Estimates for ideal, clean interfaces

ML-estimated r2SCAN+rVV10 gives Pnma Nd2S3(101) on I4/mmm Sm2O2Te(103) a work of separation of 0.84 J/m².

ML-estimated r2SCAN+rVV10 predicts that Pmn21 WTe2(001) on Fm-3m MgO(100) (remark: this method failed a lab check: work of separation) has a work of separation of 0.38 J/m².

ML-estimated r2SCAN+rVV10 gives the rock-salt LiH(100)/orthorhombic Ag<sub>3</sub>PS<sub>4</sub>(010) interface a work of separation of 0.4 J/m².

ML-estimated r2SCAN+rVV10 predicts that the tetragonal Sn(100)/orthorhombic MgTe<sub>2</sub>O<sub>5</sub>(110) interface (remark: this method failed a lab check: work of separation) has a work of separation of 0.51 J/m².

ML-estimated r2SCAN+rVV10 predicts that the hexagonal Nb<sub>2</sub>AlC(0001)/rock-salt TbAs(100) interface has a work of separation of 2.59 J/m².

ML-estimated r2SCAN+rVV10 gives the fcc Ag(100)/cubic NdSe(100) interface a work of separation of 1.34 J/m².

ML-estimated r2SCAN+rVV10 gives the cubic CoAl(110)/rhombohedral InSe(0001) interface (remark: this method failed a lab check: work of separation) a work of separation of 0.8 J/m².

ML-estimated r2SCAN+rVV10 predicts that the CsCl-type NdHg(111)/cubic LaSn<sub>3</sub>(111) interface has a work of separation of 1.65 J/m².

ML-estimated r2SCAN+rVV10 predicts that P21/m ZrS3(001) on P3121 AlAsO4(01-12) has a work of separation of 0.28 J/m².

ML-estimated r2SCAN+rVV10 gives the hexagonal Ru(0001)/L12 CuAu<sub>3</sub>(100) interface a work of separation of 3.65 J/m².

ML-estimated r2SCAN+rVV10 predicts that the fcc Al(100)/rhombohedral MgCN<sub>2</sub>(11-20) interface (remark: this method failed a lab check: work of separation) has a work of separation of 0.45 J/m².

ML-estimated r2SCAN+rVV10 gives the orthorhombic Y<sub>4</sub>C<sub>5</sub>(010)/B2 PrMg(100) interface a work of separation of 2.18 J/m².

ML-estimated r2SCAN+rVV10 gives the hexagonal Na<sub>3</sub>P(0001)/trigonal BaMg<sub>2</sub>Sb<sub>2</sub>(0001) interface a work of separation of 1.27 J/m².

ML-estimated r2SCAN+rVV10 gives P42/mnm TaO2(110) on Pm-3m ScPt(110) a work of separation of 1.9 J/m².

ML-estimated r2SCAN+rVV10 predicts that I4/mmm In(101) on P-4m2 InGaP2(100) [zincblende (110)] (remark: this method failed a lab check: work of separation) has a work of separation of 0.85 J/m².

ML-estimated r2SCAN+rVV10 predicts that Pm-3m YbIn(100) on I4/mmm ZrH2(101) has a work of separation of 1.77 J/m².

ML-estimated r2SCAN+rVV10 predicts that the hexagonal Ti<sub>5</sub>Si<sub>3</sub>(10-10)/hexagonal WN(10-10) interface has a work of separation of 4.1 J/m².

ML-estimated r2SCAN+rVV10 gives the bcc Mo(110)/trigonal MgBr<sub>2</sub>(0001) interface (remark: this method failed a lab check: work of separation) a work of separation of 0.34 J/m².

ML-estimated r2SCAN+rVV10 predicts that the cubic RuAl(100)/rhombohedral B<sub>6</sub>As(10-11) interface (remark: this method failed a lab check: work of separation) has a work of separation of 4.25 J/m².

ML-estimated r2SCAN+rVV10 predicts that Tl(0001) on PbWO4(101) (scheelite structure) (remark: this method failed a lab check: a work of adhesion's change between two substrates) has a work of separation of 0.45 J/m².

ML-estimated r2SCAN+rVV10 predicts that the γ-Sr<sub>2</sub>GeSe<sub>4</sub>(010)/tetragonal CuGaS<sub>2</sub>(110) interface has a work of separation of 0.7 J/m².

ML-estimated r2SCAN+rVV10 gives the tetragonal CdZnTe<sub>2</sub>(112) [zincblende (110)]/chalcopyrite AgAlTe<sub>2</sub>(110) interface a work of separation of 0.83 J/m².

ML-estimated r2SCAN+rVV10 gives Pd(001) on top of KBr(001) (remark: this method failed a lab check: a work of adhesion's change between two substrates) a work of separation of 0.64 J/m².

ML-estimated r2SCAN+rVV10 gives Pnma Nb2C(201) on Pm-3m SrMg(111) a work of separation of 2.59 J/m².